## V$_5$O$_6$(BO$_3$) (Cmc2$_1$, orthorhombic)
ML-r2SCAN+U+rVV10 results
highest zone-center longitudinal optical phonon frequency: 1259 cm⁻¹

## BaSr$_{23}$Ca$_8$O$_{32}$ (P4/mmm, tetragonal)
ML-DFT-r2SCAN results
highest zone-center longitudinal optical phonon frequency: 506 cm⁻¹

## LiBaGdO$_3$ (P2$_1$/c, monoclinic)
ML-DFT-r2SCAN results
highest zone-center longitudinal optical phonon frequency: 632 cm⁻¹

## Ba4FeGa2S6F4 (Pnma)
ML-DFT-r2SCAN results
highest zone-center longitudinal optical phonon frequency: 417 cm⁻¹

## Al$_2$(TeO$_4$)$_3$ (R$\bar{3}$, rhombohedral)
ML-DFT-r2SCAN results
highest zone-center longitudinal optical phonon frequency: 907 cm⁻¹

## AgGaTeSe (I2$_1$2$_1$2$_1$, orthorhombic)
ML-r2SCAN+rVV10 results
highest zone-center longitudinal optical phonon frequency: 249 cm⁻¹

## ZnSbF7 (Imma)
ML-DFT-r2SCAN results
highest zone-center longitudinal optical phonon frequency: 743 cm⁻¹

## Gd2TiO5 (C2/c)
ML-DFT-r2SCAN results
highest zone-center longitudinal optical phonon frequency: 840 cm⁻¹